Machine-learning estimates, not calculations

{"compound": "cubic CaTe(100) with a cubic ScSb(100) overlayer", "method": "ML-estimated r²SCAN+rVV10", "remark": "this method failed a lab check: work of separation", "work of separation [J/m²]": 0.36}
{"compound": "orthorhombic SrSnO3(001) with an orthorhombic BaZnF4(010) overlayer", "method": "ML-estimated r²SCAN+rVV10", "work of separation [J/m²]": 1}
{"compound": "Au(111) on HfSi2(111) (C49 structure)", "method": "ML-estimated r²SCAN+rVV10", "remark": "this method has passed no lab check, and failed one on pairs that react", "work of separation [J/m²]": 2.29}
{"compound": "orthorhombic MgGeN2(100) with a CrSi2-type TaGe2(10-10) overlayer", "method": "ML-estimated r²SCAN+rVV10", "remark": "this method failed a lab check: work of separation", "work of separation [J/m²]": 2.6}
{"compound": "hexagonal ZrB2(0001) with a hexagonal NiSb(10-11) overlayer", "method": "ML-estimated r²SCAN+rVV10", "work of separation [J/m²]": 3.69}
{"compound": "cubic RuAl(111) with a tetragonal Fe2B(001) overlayer", "method": "ML-estimated r²SCAN+rVV10", "work of separation [J/m²]": 4.6}
{"compound": "orthorhombic Cu2SnTe3(121) with a CsCl-type VTc(111) overlayer", "method": "ML-estimated r²SCAN+rVV10", "work of separation [J/m²]": 3.4}
{"compound": "rhombohedral Sr2NI(10-14) with an orthorhombic InS(010) overlayer", "method": "ML-estimated r²SCAN+rVV10", "work of separation [J/m²]": 0.94}
{"compound": "orthorhombic Ag2SeO4(001) with a trigonal ZrTe2(0001) overlayer", "method": "ML-estimated r²SCAN+rVV10", "remark": "this method failed a lab check: work of separation", "work of separation [J/m²]": 0.36}
{"compound": "Sr(111)/CaZrO3(001) stack", "method": "ML-estimated r²SCAN+rVV10", "remark": "this method failed a lab check: a work of adhesion's change between two substrates", "work of separation [J/m²]": 0.75}
{"compound": "tetragonal WO3(001) with a β-Co(100) overlayer", "method": "ML-estimated r²SCAN+rVV10", "remark": "this method failed a lab check: work of separation", "work of separation [J/m²]": 1.17}
{"compound": "Li(110)/W2B(101) stack", "method": "ML-estimated r²SCAN+rVV10", "remark": "this method has passed no lab check, and failed one on pairs that react", "work of separation [J/m²]": 2.6}
{"compound": "cubic V3Si(100) with a hexagonal Re(0001) overlayer", "method": "ML-estimated r²SCAN+rVV10", "work of separation [J/m²]": 5.42}
{"compound": "γ-Ni(111) with a Fe2P-type Pd2Si(0001) overlayer", "method": "ML-estimated r²SCAN+rVV10", "work of separation [J/m²]": 3.76}
{"compound": "Ir(111)/La2SiO5(100) stack", "method": "ML-estimated r²SCAN+rVV10", "remark": "this method failed a lab check: a work of adhesion's change between two substrates", "work of separation [J/m²]": 1.09}
{"compound": "P63/mmc WS2(0001) on R-3 ZnGeO3(0001)", "method": "ML-estimated r²SCAN+rVV10", "work of separation [J/m²]": 0.45}
{"compound": "CsCl-type ErMg(111) with a L12 ScRh3(100) overlayer", "method": "ML-estimated r²SCAN+rVV10", "work of separation [J/m²]": 4.07}
{"compound": "cubic VH2(110) with a monoclinic Cu6Sn5(100) overlayer", "method": "ML-estimated r²SCAN+rVV10", "work of separation [J/m²]": 1.76}
{"compound": "body-centered cubic Mo(111) with a tetragonal MoSi2(001) overlayer", "method": "ML-estimated r²SCAN+rVV10", "work of separation [J/m²]": 4.44}
{"compound": "cubic SrF2(111) with a tetragonal TaAs(001) overlayer", "method": "ML-estimated r²SCAN+rVV10", "remark": "this method failed a lab check: work of separation", "work of separation [J/m²]": 0.38}
{"compound": "orthorhombic CuTe(001) with a cubic ThN(111) overlayer", "method": "ML-estimated r²SCAN+rVV10", "work of separation [J/m²]": 1.89}
{"compound": "cubic V3Si(110) with an orthorhombic SrSn(001) overlayer", "method": "ML-estimated r²SCAN+rVV10", "work of separation [J/m²]": 2.13}
{"compound": "Rh(111) on Ta-ended Ta2N(0001) (ε-Fe2N structure)", "method": "ML-estimated r²SCAN+rVV10", "remark": "this method has passed no lab check, and failed one on pairs that react", "work of separation [J/m²]": 6.33}
{"compound": "tetragonal Th2N2Te(103) with an antifluorite Be2C(111) overlayer", "method": "ML-estimated r²SCAN+rVV10", "work of separation [J/m²]": 1.01}